# Values estimated by a neural network for materials that may not exist (not first-principles results)

ML-r²SCAN predicts that Ti3MnPd6Rh4Au2 (space group P4/mmm) has a maximum plasma frequency of 3.86 eV.

ML-r²SCAN gives AsLa₃P₂ (space group P3̄m1) a maximum plasma frequency of 0.48 eV.

ML-r²SCAN gives intermetallic Sr₃Rh₂Cu₉ (space group Immm) a maximum plasma frequency of 4.30 eV.

ML-r²SCAN predicts that Ho3WP7 (space group Cmcm) has a maximum plasma frequency of 2.45 eV.

ML-r²SCAN gives intermetallic SrMg₂CuAu₄ (space group R3̄m) a maximum plasma frequency of 5.85 eV.

ML-r²SCAN predicts that PdIrSb (palladium iridium antimonide) (space group Pnma) has a maximum plasma frequency of 3.45 eV.

ML-r²SCAN predicts that intermetallic Ni₅Zn₄In (space group P4/mmm) has a maximum plasma frequency of 6.12 eV.

ML-r²SCAN predicts that La₅Bi₂N₂ (lanthanum bismuth nitride) (space group Cmce) has a maximum plasma frequency of 2.37 eV.

ML-r²SCAN gives BaCuAuPd (space group P4/nmm) a maximum plasma frequency of 4.36 eV.

ML-r²SCAN predicts that intermetallic Sr₂Co₃Ga₂ (space group C2/m) has a maximum plasma frequency of 3.60 eV.

ML-r²SCAN predicts that LaPt2Ga (space group Pmmn) has a maximum plasma frequency of 5.03 eV.

ML-r²SCAN predicts that BaRhSn (space group P21/c) has a maximum plasma frequency of 2.30 eV.

ML-r²SCAN predicts that intermetallic V₂CuZn (space group P4mm) has a maximum plasma frequency of 4.44 eV.

ML-r²SCAN gives Mg3Ca4Zn4 (space group Immm) a maximum plasma frequency of 4.91 eV.

ML-r²SCAN predicts that intermetallic Sc₂AlRh₂ (space group Immm) has a maximum plasma frequency of 5.33 eV.

ML-r²SCAN predicts that AlPd₈RhRu₂Y₃ (space group Amm2) has a maximum plasma frequency of 3.25 eV.

ML-r²SCAN predicts that La2Ni3Sb (space group Pmm2) has a maximum plasma frequency of 2.94 eV.

ML-r2SCAN+rVV10 predicts that intermetallic Y₇HfBi₈ (space group I4/m) has a maximum plasma frequency of 2.67 eV.

ML-r²SCAN gives intermetallic La₄RhCa₂ (space group P2₁/m) a maximum plasma frequency of 2.07 eV.

ML-r²SCAN predicts that Ca6Au5Ge (space group Cmmm) has a maximum plasma frequency of 4.60 eV.

ML-r²SCAN predicts that intermetallic SrPdAgCu₂ (space group P4/nmm) has a maximum plasma frequency of 5.05 eV.

ML-r²SCAN gives intermetallic Y₃Ir₇Sn₂ (space group R3̄m) a maximum plasma frequency of 2.66 eV.

ML-r²SCAN predicts that CuHf₃In₄La₂Nb₃ (space group P2₁/c) has a maximum plasma frequency of 2.89 eV.

ML-r²SCAN predicts that IrPt₅Sn₃Sr₇Y₃ (space group P6̄2m) has a maximum plasma frequency of 2.65 eV.

ML-r²SCAN gives Hf3Si (space group P42/n) a maximum plasma frequency of 2.02 eV.

ML-r²SCAN predicts that intermetallic Sr₂CaRh (space group Cmcm) has a maximum plasma frequency of 3.14 eV.

ML-r²SCAN predicts that Ca₃UZr₂N₆ (calcium uranium zirconium nitride) (space group C2/m) has a maximum plasma frequency of 2.96 eV.

ML-r²SCAN predicts that CrGaGe₃ (chromium gallium germanide) (space group P3̄m1) has a maximum plasma frequency of 2.52 eV.

ML-r²SCAN predicts that Ti6InBi (space group P-6m2) has a maximum plasma frequency of 2.19 eV.

ML-r²SCAN gives Co₂FeNSb (space group Cmcm) a maximum plasma frequency of 2.08 eV.

ML-r²SCAN predicts that CaMn3Al (space group I4mm) has a maximum plasma frequency of 2.62 eV.

ML-r²SCAN predicts that intermetallic YZn₂Ga₄ (space group C2/m) has a maximum plasma frequency of 5.87 eV.